Surrogate-model predictions

estimated HSE06 gives the Au–O complex (Au_C–O_i) in 4H-SiC (remark: shallow levels aren't counted) an E_c − ε(+/0) of 2.08 eV. estimated HSE06 gives the La–F complex (La_Ga–F_i) in wurtzite GaN (space group P6_3mc) (remark: shallow levels aren't counted) an E_c − ε(+/0) of 2.64 eV. ML-estimated HSE06 gives the N–C complex (N_O–C_i) in rocksalt MgO (remark: shallow levels aren't counted) an E_c − ε(0/−) of 2.19 eV. ML-HSE06 predicts that the Ga–Sb complex (Ga_Zr–Sb_Zr) in ZrHfO4 (space group Pc) (chemically ordered alloy) (remark: shallow levels aren't counted) has an E_c − ε(2−/3−) of 0.16 eV. surrogate HSE06 gives the Hf–vacancy complex (Hf_Si–Va_Si) in beta-Si3N4 (remark: shallow levels aren't counted) an E_c − ε(2−/3−) of 2.66 eV. ML-predicted HSE06 gives the Mg–vacancy complex (Mg_Si–Va_N) in sinoite (Si2N2O) (remark: shallow levels aren't counted) an E_c − ε(2+/+) of 6.22 eV. surrogate HSE06 predicts that P at the B position next to an interstitial vanadium atom in cubic BN (remark: shallow levels aren't counted) has an E_c − ε(2+/+) of 3.15 eV. surrogate HSE06 predicts that the Se–C complex (Se_Ge–C_i) in α-Ge (remark: shallow levels aren't counted) has an E_c − ε(+/0) of 0.35 eV. ML-predicted HSE06 gives the Cu–N complex (Cu_i–N_i) in wurtzite ZnO (remark: shallow levels aren't counted) an E_c − ε(2+/+) of 1.96 eV. ML-HSE06 gives the Fe–Na complex (Fe_W–Na_W) in 2H-WS2 (remark: shallow levels aren't counted) an E_c − ε(−/2−) of 0.72 eV. estimated HSE06 gives Ge on Ga's site next to a vacancy of Ga in zinc-blende GaAs (space group F-43m) (remark: shallow levels aren't counted) an E_c − ε(−/2−) of 0.9 eV. ML-predicted HSE06 gives the S–Fe complex (S_Zn–Fe_i) in zincblende ZnS (space group F-43m) (remark: shallow levels aren't counted) an E_c − ε(+/0) of 1.83 eV. ML-estimated HSE06 predicts that the Be–Te complex (Be_Ce–Te_O) in fluorite CeO2 (remark: shallow levels aren't counted) has an E_c − ε(4+/2+) of 2.22 eV. ML-estimated HSE06 gives the Li–Na complex (Li_Si–Na_i) in α-quartz SiO2 (remark: shallow levels aren't counted) an E_c − ε(+/0) of 6.63 eV. ML-estimated HSE06 gives Sb on Si's site next to Se on Si's site in diamond cubic Si (space group Fd-3m) (remark: shallow levels aren't counted) an E_c − ε(+/0) of 0.12 eV. surrogate HSE06 predicts that the B–Pt complex (B_Si–Pt_Ge) in zincblende SiGe (chemically ordered alloy) (remark: shallow levels aren't counted) has an E_c − ε(0/−) of 0.67 eV. ML-HSE06 gives the Fe–Hf complex (Fe_Al–Hf_Al) in α-Al2O3 (remark: shallow levels aren't counted) an E_c − ε(2−/3−) of 0.23 eV. surrogate HSE06 predicts that the Si–vacancy complex (Si_O–Va_Hf) in baddeleyite-type HfO2 (remark: shallow levels aren't counted) has an E_c − ε(2−/4−) of 1.41 eV. surrogate HSE06 gives the Li–H complex (Li_Zr–H_i) in monoclinic ZrO2 (space group P2_1/c) (remark: shallow levels aren't counted) an E_c − ε(2−/4−) of 0.35 eV. estimated HSE06 predicts that the Mo–Ni complex (Mo_Ga–Ni_Ga) in beta-Ga2O3 (remark: shallow levels aren't counted) has an E_c − ε(0/−) of 0.64 eV. ML-HSE06 gives the B–Ti complex (B_Be–Ti_Be) in wurtzite BeO (space group P6_3mc) (remark: shallow levels aren't counted) an E_c − ε(3−/4−) of 0.66 eV. ML-estimated HSE06 gives the Be–Cl complex (Be_Ti–Cl_O) in rutile (TiO2) (remark: shallow levels aren't counted) an E_c − ε(+/−) of 2.65 eV. ML-HSE06 predicts that the Li–vacancy complex (Li_In–Va_O) in bixbyite In2O3 (space group Ia-3) (remark: shallow levels aren't counted) has an E_c − ε(2+/+) of 2.23 eV. ML-HSE06 predicts that the Si–vacancy complex (Si_W–Va_W) in 2H-WSe2 (remark: shallow levels aren't counted) has an E_c − ε(0/−) of 1.1 eV.